# Surrogate-model predictions for possibly hypothetical materials (not calculations)

When V (100)/BiOBr monolayer is calculated with ML-r2SCAN+rVV10 with HSE06 band edges (remark: this method failed a lab check), the n-type Schottky barrier height is -0.67 eV.
We ran ML-r2SCAN+rVV10 with HSE06 band edges on NiTe₂/HfSe₂ monolayer (remark: this method failed a lab check) and found that its n-type Schottky barrier height is 0.25 eV.
When monolayer ZrS3 on Ti2CCl2 is calculated with ML-r2SCAN+rVV10 with HSE06 band edges (remark: this method failed a lab check), the n-type Schottky barrier height is 0.23 eV.
We ran ML-r2SCAN+rVV10 with HSE06 band edges on ZrN (100)/MoSe₂ monolayer (remark: this method failed a lab check) and found that its n-type Schottky barrier height is 0.33 eV.
When monolayer Bi2Te3 on Sn(101) is calculated with ML-r2SCAN+rVV10 with HSE06 band edges (remark: this method failed a lab check), the n-type Schottky barrier height is -0.65 eV.
We ran ML-r2SCAN+rVV10 with HSE06 band edges on graphite/BiOI monolayer (remark: this method failed a lab check) and found that its n-type Schottky barrier height is -0.15 eV.
When monolayer GeS on In(101) is calculated with ML-r2SCAN+rVV10 with HSE06 band edges (remark: this method failed a lab check), the n-type Schottky barrier height is 0.81 eV.
We ran ML-r2SCAN+rVV10 with HSE06 band edges on monolayer SnSe2 on Pt(111) (remark: this method failed a lab check) and found that its n-type Schottky barrier height is 0.11 eV.
When monolayer Bi2Te3 on Ru(0001) is calculated with ML-r2SCAN+rVV10 with HSE06 band edges (remark: this method failed a lab check), the n-type Schottky barrier height is -0.72 eV.
We ran ML-r2SCAN+rVV10 with HSE06 band edges on NbS₂/WSe₂ monolayer (remark: this method failed a lab check) and found that its n-type Schottky barrier height is 1.92 eV.
When NiSi₂ (111)/PtTe₂ monolayer is calculated with ML-r2SCAN+rVV10 with HSE06 band edges (remark: this method failed a lab check), the n-type Schottky barrier height is 0.81 eV.
When TaC (100)/PbI₂ monolayer is calculated with ML-r2SCAN+rVV10 with HSE06 band edges (remark: this method failed a lab check), the n-type Schottky barrier height is -0.49 eV.
When Ir (110)/MoSi₂N₄ monolayer is calculated with ML-r2SCAN+rVV10 with HSE06 band edges (remark: this method failed a lab check), the n-type Schottky barrier height is 0.28 eV.
We ran ML-r2SCAN+rVV10 with HSE06 band edges on monolayer PtSe2 on RuAl(110) (remark: this method failed a lab check) and found that its n-type Schottky barrier height is 1.11 eV.
When Fe (110)/ZrS₃ monolayer is calculated with ML-r2SCAN+rVV10 with HSE06 band edges (remark: this method failed a lab check), the n-type Schottky barrier height is 0.09 eV.
When VTe₂/TiS₃ monolayer is calculated with ML-r2SCAN+rVV10 with HSE06 band edges (remark: this method failed a lab check), the n-type Schottky barrier height is 0.36 eV.